Estimates for ideal, clean interfaces

compound; method; remark; ideal work of separation [J m⁻²]
Bi2MoO6(100) [Pca2_1]/PdS2(001) [Pbca] interface; estimated r2SCAN+rVV10; -; 0.45
Na3OCl(100) [Pm-3m]/LiO(10-12) [P6_3/mmc] interface; estimated r2SCAN+rVV10; -; 1.19
MoC(10-10) [P-6m2]/RuO2(110) [P4_2/mnm] interface; estimated r2SCAN+rVV10; -; 2.51
LaPt2(111) [Fd-3m]/LuIr2(111) [Fd-3m] interface; estimated r2SCAN+rVV10; -; 4.34
W(100) [Im-3m]/TiTc(100) [Pm-3m] interface; estimated r2SCAN+rVV10; -; 9.04
C2/m Pt3Si(11-1) on Pnnm FeSe2(001); estimated r2SCAN+rVV10; this method failed a lab check: work of separation; 2.16
NbTe2(10-1) [C2/m]/GaF3(10-14) [R-3c] interface; estimated r2SCAN+rVV10; this method failed a lab check: work of separation; 0.46
PrN(100) [Fm-3m]/MgTe(10-10) [P6_3mc] interface; estimated r2SCAN+rVV10; -; 0.62
TaIr3(110) [Pm-3m]/MoS2(0001) [R3m] interface; estimated r2SCAN+rVV10; this method failed a lab check: work of separation; 2.04
Mo3B2(110) [P4/mbm]/HfC(100) [Fm-3m] interface; estimated r2SCAN+rVV10; -; 4.12
P6/mmm NbB2(0001) on Fm-3m Mg2Sn(111); estimated r2SCAN+rVV10; this method failed a lab check: work of separation; 2.21
Pm-3m HfRu(111) on P4/mmm CuAu(110); estimated r2SCAN+rVV10; -; 3.61